Rb2Y2Ge3PdI3O10 (P2, #3) | ML-r2SCAN (remark: without LO-TO splitting) | top zone-centre optical mode 852 cm^-1
junction between GaAs and HgxZn1−xSe (x = 0.375), pseudomorphic on Al0.0625Ga0.9375As0.625Sb0.375(001) | ML-HSE06 + SOC (remark: this method failed a lab check) | electron barrier from GaAs into Hg0.375Zn0.625Se -0.42 eV
monoclinic Nb6C5(021)/cubic BeS(110) | ML-r2SCAN+rVV10 with HSE06 band edges (remark: this method failed a lab check) | n-type barrier height 1.41 eV
GaSb5O12 (R-3m, #166) | ML-r2SCAN | low-frequency dielectric constant 13.5